Estimates, from a fitted model

Columns: ML-estimated energy gap [eV]; ML-estimated Young modulus [GPa]; ML-estimated formation enthalpy [eV atom⁻¹]; ML-estimated shear modulus G [GPa]; ML-estimated hardness [GPa]
TlEu0.08Pb0.92PSe4: 1.66, 25, -0.38, 10, 0.91
Tl2Al1.2Ga0.8SeS3: 2.43, 38, -0.9, 16, 1.27
Ba1.724H2.447Cl0.98Br0.02: 3.19, 48, -1.3, 19, 1.89
Fe0.4Sc0.6VO4: 2.09, 110, -2.7, 43, 6.9
Y0.98Ho0.02TlO2: 2.71, 100, -2.6, 38, 3.68
Ga4Hg11(TeBr4)4 (C2/m): 2.41, 23, -0.63, 9, 0.64
RbAg2PS3.4O0.6: 2.87, 36, -0.75, 14, 1.62
K0.4Cs1.6TiCl6: 2.44, 18, -2.1, 6.9, 1.07
CrP0.96N0.04O4 (Cmcm): 3.34, 200, -2.4, 80, 13.6
HCdCO3Cl: 5.17, 47, -1.4, 18, 1.61
CsDy5Zn4O12: 4.08, 160, -3.0, 61, 8.3
NaGaBi2Se5: 1.12, 42, -0.60, 17, 1.27
K2TiTeO6: 2.87, 220, -2.2, 90, 7.6
BiOCl0.1Br0.9: 2.75, 57, -1.2, 23, 1.17
Y2HgSe4: 1.30, 53, -1.6, 20, 1.97
GaW0.06N0.94: 2.60, 270, -0.67, 110, 15.4
Ge0.06Sn0.94Te: 0.24, 57, -0.30, 21, 0.61
SrCoYO3F2: 2.07, 140, -3.1, 53, 6.0
Ta0.04P2.96N5: 3.72, 280, -0.35, 110, 18.7
K2Sn(InS3)2: 2.57, 31, -1.0, 12, 1.42
Ge0.6TePb0.4: 0.47, 39, -0.27, 15, 0.90
Ba2CdSe2.7Br0.3: 2.48, 51, -1.8, 20, 1.71
MnIn2PbSe5: 1.38, 42, -0.63, 16, 1.55
RbPt2Br5: 1.87, 19, -0.80, 7.1, 0.90
TlCuHgSnS4: 1.23, 47, -0.38, 18, 1.47
Sc1.4Yb0.6O2Se: 2.01, 140, -3.2, 52, 5.9
Na4MnC4O6: 3.22, 47, -1.5, 19, 2.08
Y3Ga0.7In0.3S6: 2.77, 80, -2.0, 30, 4.07
TiNiTe0.0056W0.0224O3: 2.50, 230, -2.5, 90, 7.7
ordered S0.5Se0.5Ba: 3.50, 62, -2.4, 25, 1.75
Sn0.91Ge0.09Se: 0.84, 43, -0.43, 18, 0.82
Li0.94Cs0.06BiS2: 0.60, 52, -0.78, 21, 1.19